Mg2Zr2Ag3BRh2 (I4mm) was studied in ML-r2SCAN, where its Poisson ratio equals 0.328.
Within ML-r2SCAN, Ta5BeMo5AsPd5 (P3m1) is found to have a Poisson ratio of 0.326.
Within ML-r2SCAN, intermetallic Pd7Tl (Fm-3m) is found to have a Poisson ratio of 0.386.
Hf2TeSe6 (C2/m) was studied in ML-r2SCAN+rVV10, where its Poisson ratio equals 0.255.
intermetallic NiTaGaAl (F-43m) was studied in ML-r2SCAN, where its Poisson ratio equals 0.335.
YLuSc6Ge3 (R-3m) was studied in ML-r2SCAN, where its Poisson ratio equals 0.250.
Within ML-r2SCAN+rVV10, gold antimonide (AuSb2) (P-3m1) is found to have a Poisson ratio of 0.354.
LaMg4Ag (P-62m) was studied in ML-r2SCAN, where its Poisson ratio equals 0.319.
intermetallic Hf5Fe4Pd (P4/mmm) was studied in ML-r2SCAN, where its Poisson ratio equals 0.312.
intermetallic Pd2CdRh4Ga3 (P-3m1) was studied in ML-r2SCAN, where its Poisson ratio equals 0.342.
Within ML-r2SCAN, intermetallic Sc2NbNi (P4/mmm) is found to have a Poisson ratio of 0.323.
intermetallic Sr2Ta5Al3 (Cmmm) was studied in ML-r2SCAN, where its Poisson ratio equals 0.290.
LaPd5Ca2 (Immm) was studied in ML-r2SCAN, where its Poisson ratio equals 0.342.
scandium niobium carbide (Sc3NbC4) (Pbca) was studied in ML-r2SCAN, where its Poisson ratio equals 0.224.
PdH2Te4O14 (Iba2) was studied in ML-r2SCAN+rVV10, where its Poisson ratio equals 0.241.
Nb10Cu3Ni9Mo2 (Cm) was studied in ML-r2SCAN, where its Poisson ratio equals 0.329.